Machine-learning estimates, not calculations

When orthorhombic Nb2C(100)/orthorhombic Ag2SiO3(010) is calculated with ML-predicted r²SCAN+rVV10 (remark: this method failed a lab check: work of separation), the work of separation is 3.16 J/m².
When zinc-blende AlSb(100)/cubic CoO(100) is calculated with ML-predicted r²SCAN+rVV10, the work of separation is 1.33 J/m².